Estimates, from a fitted model

The ML-estimated refraction index associated with Al2Ni3Sn3O12 is 1.97.